Machine-learning estimates for possibly hypothetical materials (not calculations):

With ML-r²SCAN+rVV10, we obtain for CuI (10-10) [P6_3mc] grown on NbP (001) [I4_1md] (remark: this method failed a lab check) a work of separation per unit area of 2.00 J/m².
Calculations on P63/mmc Ti2AlC(0001) on Ima2 Sr2Ga2O5(010), fit 2 with ML-r²SCAN+rVV10 (remark: this method failed a lab check) yield a work of separation per unit area of 3.47 J/m².
Calculations on VNi3 (112) [I4/mmm] grown on ZnSe (110) [F-43m] with ML-r²SCAN+rVV10 (remark: this method failed a lab check) yield a work of separation per unit area of 1.87 J/m².
Calculations on Cu3Sn (021) [Pmmn] grown on Mg (0001) [P6_3/mmc] with ML-r²SCAN+rVV10 (remark: this method failed a lab check) yield a work of separation per unit area of 1.68 J/m².
With ML-r²SCAN+rVV10, we obtain for GaF3 (10-14) [R-3c] grown on Ge (100) [Fd-3m] (remark: this method failed a lab check) a work of separation per unit area of 0.99 J/m².
Calculations on Pnma Ni2Si(101) on P63/mcm Y5Ge3(0001) with ML-r²SCAN+rVV10 (remark: this method failed a lab check) yield a work of separation per unit area of 3.09 J/m².
With ML-r²SCAN+rVV10, we obtain for CuI (110) [F-43m] grown on NbInBi (110) [F-43m] (remark: this method failed a lab check) a work of separation per unit area of 1.02 J/m².
With ML-r²SCAN+rVV10, we obtain for I4/mcm Fe2B(101) on F-43m TiCoSb(110), fit 3 (remark: this method failed a lab check) a work of separation per unit area of 3.20 J/m².
With ML-r²SCAN+rVV10, we obtain for NiAl (110) [Pm-3m] grown on PbS (110) [Fm-3m] (remark: this method failed a lab check) a work of separation per unit area of 1.09 J/m².
With ML-r²SCAN+rVV10, we obtain for ZrAl3 (001) [I4/mmm] grown on SnO2 (100) [P4_2/mnm] (remark: this method failed a lab check) a work of separation per unit area of 3.18 J/m².
Calculations on Ag3AsS3 (11-20) [R3c] grown on CdSnP2 (100) [I-42d] with ML-r²SCAN+rVV10 (remark: this method failed a lab check) yield a work of separation per unit area of 0.82 J/m².
With ML-r²SCAN+rVV10, we obtain for ZrC (100) [Fm-3m] grown on CuSe2 (010) [Pnnm] (remark: this method failed a lab check) a work of separation per unit area of 1.12 J/m².
Calculations on LaAlO3 (10-14) [R-3c] grown on FeNi3 (100) [Pm-3m] with ML-r²SCAN+rVV10 (remark: this method failed a lab check) yield a work of separation per unit area of 2.03 J/m².
With ML-r²SCAN+rVV10, we obtain for CaO2 (001) [I4/mmm] grown on SrTiO3 (110) [Pm-3m] (remark: this method failed a lab check) a work of separation per unit area of 0.61 J/m².
With ML-r²SCAN+rVV10, we obtain for P63/mmc PtSb(10-10) on Fm-3m Au(110) (remark: this method failed a lab check) a work of separation per unit area of 1.72 J/m².
With ML-r²SCAN+rVV10, we obtain for Cs (100) [Im-3m] grown on Cu (100) [Fm-3m] (remark: this method failed a lab check) a work of separation per unit area of 0.92 J/m².
Calculations on Fm-3m CaF2(110) on P63/mmc Ru(10-11), fit 3 with ML-r²SCAN+rVV10 (remark: this method failed a lab check) yield a work of separation per unit area of 0.87 J/m².
Calculations on Sb2S3 (100) [Pnma] grown on HfSiS (001) [P4/nmm] with ML-r²SCAN+rVV10 (remark: this method failed a lab check) yield a work of separation per unit area of 0.30 J/m².
Calculations on MnIr (110) [P4/mmm] grown on ZrS2 (0001) [P-3m1] with ML-r²SCAN+rVV10 (remark: this method failed a lab check) yield a work of separation per unit area of 1.64 J/m².
Calculations on In6S7 (001) [P2_1/m] grown on W2B (001) [I4/mcm] with ML-r²SCAN+rVV10 (remark: this method failed a lab check) yield a work of separation per unit area of 2.77 J/m².
Calculations on Ni3Se2 (10-11) [R32] grown on YMg (100) [Pm-3m] with ML-r²SCAN+rVV10 (remark: this method failed a lab check) yield a work of separation per unit area of 3.00 J/m².
Calculations on CaCd2P2 (0001) [P-3m1] grown on Ru (10-11) [P6_3/mmc], fit 3 with ML-r²SCAN+rVV10 (remark: this method failed a lab check) yield a work of separation per unit area of 2.62 J/m².
Calculations on Dy (10-11) [P6_3/mmc] grown on BaO (100) [Fm-3m] with ML-r²SCAN+rVV10 (remark: this method failed a lab check) yield a work of separation per unit area of 1.42 J/m².
With ML-r²SCAN+rVV10, we obtain for MgAg (110) [Pm-3m] grown on SnS (100) [Pnma] (remark: this method failed a lab check) a work of separation per unit area of 0.67 J/m².